Estimates, from a fitted model

For each compound: ML-estimated highest optical phonon frequency [cm^-1]; ML-estimated volume per atom [Å³]
manganese lead tungsten oxide MnPb2WO6 | 792 13.52
PbCr2O4 | 665 12.29
LaGeP | 333 23.4
barium copper osmium oxide Ba2CuOsO6 | 698 13.51
dysprosium indium oxide Dy2In4O9 | 656 13.47
BaFe4Si12 | 477 14.32
lanthanum yttrium oxide La1.68Y0.32O3 | 557 17.39
yttrium antimonide Y5Sb4 | 203 27.4
SmGa2Br8 | 286 33.3
MnSe3Cl11 | 406 27.1
VNaOF4 | 976 13.61
AuNCo | 672 12.24
calcium zinc niobium oxide Ca3ZnNb2O9 | 811 12.11
triclinic potassium strontium vanadium oxide K2SrV2O7 (P-1, triclinic) | 937 16.46
rhombohedral Rb2BaTi2O6 (R-3m, rhombohedral) | 833 16.58
Na6Sb2OsSe8 | 250 25.4
KBrCl6 | 409 28.9
tetragonal barium copper molybdenum sulfide Ba2CuMoS6 (I4/m, tetragonal) | 454 23.0
Ag3Br | 138 20.6
monoclinic Zn2As2H4O9 (P21/c, monoclinic) | 2560 10.75
SiMg2S4 | 558 19.82
indium vanadium aluminum selenide InV4Al2Se10 | 397 21.1
LiBr0.9Cl0.1 | 202 20.7
NLiOF4 | 1488 11.68
chromium copper silver selenide CrCu0.06Ag0.94Se2 | 275 20.6
La0.5Sr0.4208Ba0.0043Ca0.075FeO3 | 647 11.85
intermetallic La2Rh0.7328Ru2.1982 | 257 21.2
K2CaS2O6 | 1041 15.71
gallium copper lithium selenide GaCu0.95Li0.05Se2 | 299 21.8
NaAg3Ir2O6 | 668 13.10
Hf0.6Ti0.4SiO4 | 1043 10.63
Zr0.12Hf0.88SiO4 | 1023 10.83